Estimates, from a fitted model

# ML-estimated elastic constant C13 [GPa]; ML-estimated melting point [K]; ML-estimated enthalpy of formation [eV atom⁻¹]; ML-estimated average atomic volume [Å³]; ML-estimated shear modulus μ [GPa]
YNi2Ce2C 48.7, 1310, -0.44, 20, 29.2
B$_2$CsF$_9$Ni 13.8, 743, -2.93, 14.3, 14.3
hexagonal CrGe$_2$ (P6$_2$22) 63, 1238, -0.04, 14.3, 94
Al$_2$Cr 56, 1515, -0.16, 14.3, 64
RuI$_4$O$_{12}$ 16.6, 691, -0.42, 14.8, 19.8
hexagonal SrLi$_2$ (P6$_3$/mmc) 7.3, 555, -0.02, 33, 5.1
Ca$_7$Tb$_2$Mn$_4$PdO$_{19}$ 96, 1869, -2.78, 11.8, 73
SnB$_2$W$_5$ 207, 2431, -0.13, 13.4, 135
Tb0.9Gd0.1 (P63/mmc) 25.0, 1501, -0.09, 32, 22.6
RbInO$_2$ 47.4, 1717, -1.82, 15.4, 48.6
LiZn$_3$AsF$_{12}$ 45.0, 825, -2.57, 11.8, 25.2
La2MgPd2 52, 1226, -0.71, 25, 22.1
Fe0.4Re0.6 171, 2111, -0.01, 13.3, 144
Gd0.6Lu0.4 23.2, 1569, -0.11, 31, 24.5
CeSn$_2$Ru$_2$ 79, 1736, -0.52, 21, 45.0
Sm$_2$Mn 24.9, 1068, -0.04, 27, 17.4
Mg6Mn2Ge3S16 31.2, 1252, -1.11, 21, 25.1